ML-r²SCAN+rVV10 predicts that Y(0001) on RuB2(110) (ruthenium diboride structure) (remark: this method failed a lab check) has a work of separation of 4.06 J/m². ML-r²SCAN predicts that Pt3Pb on diamond(111) has an interface energy of 3.52 J/m². ML-r²SCAN+rVV10 gives the (113) orthorhombic intermetallic La<sub>6</sub>PtCd surface (space group Amm2) a surface energy of 0.92 J/m2. ML-r²SCAN gives monoclinic intermetallic V<sub>2</sub>PdAu<sub>2</sub> (space group C2/m) a plasma frequency of 2.49 eV. ML-r²SCAN+U gives triclinic Ni<sub>2</sub>Cu<sub>6</sub>InLaO<sub>12</sub> (space group P-1) a hole mass of 2.65 m_e. ML-HSE gives trigonal indium gallium aluminum fluoride (InGaAlF<sub>6</sub>) (space group P312) an electronic permittivity of 2.40. ML-r²SCAN predicts that orthorhombic Cr<sub>11</sub>Si<sub>24</sub>Sb (space group F222) has an energy of formation of -0.12 eV/atom. ML-r²SCAN gives Cs2BaSnO3 (space group P21/m) a shear modulus of 11.9 GPa. ML-r²SCAN predicts that orthorhombic calcium rhodium phosphide (Ca<sub>5</sub>Rh<sub>2</sub>P) (space group Cmce) has a predicted band gap of 0.00 eV. ML-HSE gives the (110) surface plane of tetragonal barium iron fluoride (BaFeF<sub>6</sub>) (space group I4/mmm) (from the bulk band edges) an ionization energy of 9.29 eV. ML-r²SCAN predicts that tetragonal intermetallic Ti<sub>4</sub>WRu<sub>5</sub> (space group P4/mmm) has a plasma frequency of 3.96 eV. ML-HSE gives triclinic palladium titanium scandium oxide (PdTi<sub>8</sub>Sc<sub>16</sub>O<sub>47</sub>) (space group P1) an energy of formation of -3.13 eV/atom. ML-r²SCAN predicts that monoclinic BaBOF<sub>3</sub> (space group P2<sub>1</sub>/c) (at T = 300 K) has an isotopically pure lattice thermal conductivity of 1.79 W/(m K). ML-r²SCAN+rVV10 gives the bcc Cr(111)/L21 Co<sub>2</sub>FeSi(100) interface (remark: this method failed a lab check) a work of separation of 5.47 J/m². ML-r²SCAN+D3 gives Ga<sub>13</sub>Sb<sub>17</sub>Se<sub>9</sub>Ta<sub>14</sub>Te<sub>47</sub> glass (remark: a learned potential made the glass) a predicted gap without tail states of 1.27 eV. ML-HSEsol gives Sc2Ga2Si2Te3Se3 (space group P21/m) an energy of formation of -0.89 eV/atom. ML-r²SCAN predicts that the (10-1) surface of Pb6BP5 (space group C2/m) has a work function of 4.07 eV. ML-r²SCAN gives Ga2GeS5 (space group Pnnm) a static permittivity of 8.7. an ML model of a dielectric-dependent hybrid+SOC predicts that a KTaO<sub>3</sub>/SrSnO<sub>3</sub> heterostructure, pseudomorphic on K<sub>0.5</sub>Ag<sub>0.5</sub>SbO<sub>3</sub>(001) (remark: this method failed a lab check) has an electron barrier from the first layer into the second of 0.42 eV. ML-r²SCAN gives tetragonal cesium osmium fluoride (Cs<sub>3</sub>OsF<sub>7</sub>) (space group P4/mbm) (at T = 300 K) an isotopically pure lattice thermal conductivity of 0.62 W/(m K). ML-HSE06+SOC gives In0.25Ga0.75As/AlAs0.6875P0.3125 on Al0.4375Ga0.5625As(001) (remark: this method failed a lab check) an electron barrier from the first layer into the second of 0.20 eV. ML-r²SCAN predicts that Li4Pb12SiS16 (space group I-43m) has an energy of formation of -0.80 eV/atom. ML-r²SCAN predicts that trigonal iron aluminum silicide (Fe<sub>2</sub>AlSi<sub>2</sub>) (space group P-3m1) has a mean linear thermal expansion at 300 K of 9.4 ppm/K. ML-r²SCAN predicts that the (011) orthorhombic intermetallic SrFe<sub>2</sub> surface (space group Imma) has a work function of 2.25 eV. ML-r²SCAN predicts that Ti<sub>2</sub>Cu<sub>3</sub> in contact with CdSe(10-10) has an interface energy of -0.27 J/m². ML-RPBE predicts that the (001) orthorhombic HfGeTe<sub>3</sub> surface (space group Pnma) has an adsorption energy of COOH by RPBE of 0.64 eV. ML-r²SCAN gives monoclinic intermetallic In<sub>3</sub>Ca<sub>7</sub> (space group C2/m) an energy of formation of -0.43 eV/atom. ML-r²SCAN predicts that orthorhombic nickel iron sulfide (Ni<sub>2</sub>FeS<sub>3</sub>) (space group C222<sub>1</sub>) (remark: without LO-TO splitting) has a top optical phonon of 384 cm-1. ML-r²SCAN, quasi-harmonic to first order gives orthorhombic Mg<sub>4</sub>Ca<sub>6</sub>Te<sub>5</sub>O<sub>20</sub> (space group Pnma) a mean linear thermal expansion at 300 K by r2SCAN of 10.5 10⁻⁶/K. ML-r²SCAN+rVV10 with HSE06 band edges predicts that a film of orthorhombic IrGe(101) on orthorhombic HfGeTe<sub>4</sub>(010) (remark: this method failed a lab check) has an electron barrier of 0.43 eV. ML-DD-RSH-CAM predicts that Sn on In's site in AgCdInSe3 (space group Cm) (remark: further charges may be stable) has a transition level above valence band (0/-1) of 1.34 eV. ML-r²SCAN+rVV10 with HSE06 band edges predicts that cubic BAs(110) grown on orthorhombic ScAlN<sub>2</sub>(010) [wurtzite (10-10)], lattice match 2 has a valence offset (film less substrate) of 2.28 eV.